These calculated values have been blurred a little, so none is exact.

As for hafnium-site indium in o-hafnium oxide (Pca2_1, No. 29) (remark: some electrons of In_Hf(-3) may be the host's own; the host may rearrange around In_Hf(-3)), the ε(−/3−) − Ev with approximate DFT (r2SCAN) comes out at about 4.32 eV.
Question: For the interface between Ag(111) and HfSi(210), what is the interface separation energy in approximate r2SCAN+rVV10? Answer: about 1.8 J/m2.
According to approximate DFT (r2SCAN), the ΔE_seg (bulk Ge → interface) for substitutional C on Ge or Si sites at the Si0.5Ge0.5/Ge(001) interface (1.55×10¹⁴ per cm²) (remark: the alloy is an ordered stand-in) equals about -0.2 eV.
The pairing energy for neutral pair from neutral constituents (energy released on pairing) for C on O's site next to Sn on Ga's site in β-Ga2O3 (C2/m), according to approximate hybrid DFT (HSE06), is 1.0 eV.
Approximate DFT (r2SCAN) predicts the lowest calculated energy vs. the NN pair (charge +1, separation 3.85 Å) for Al on Si's site next to S on Si's site in diamond cubic Si (Fd-3m) to be about 0.7 eV.
Question: For the Co2AlSi2(0001)/Pt3Ge2(100) interface, what is the work of separation per unit area in approximate r2SCAN+rVV10? Answer: about 3.1 J/m2.
According to approximate hybrid DFT (HSE06), the interfacial segregation energy relative to bulk Si0.25Ge0.75 for Pb in place of Ge or Si at the interface of Ge on Si0.25Ge0.75(001) (1.59×10¹⁴ per cm²) (remark: the alloy is an ordered stand-in) equals -0.03 eV.
The metastable Ec − ε(2+/+) for yttrium-site germanium paired with yttrium-site silicon in cubic yttrium oxide, according to approximate hybrid DFT (HSE06), is 1.94 eV.
For silicon-site carbon paired with silicon-site hafnium in β-silicon nitride, the approximate DFT (r2SCAN) ε(+/0) − Ev is about 0.41 eV.
The entry for nickel-vacancy-assisted migration of nickel-site zinc in orthorhombic nickel monosilicide (Pnma, No. 62) records the approximate DFT (r2SCAN) highest solute-jump saddle-point energy Esp as about 2.24 eV.
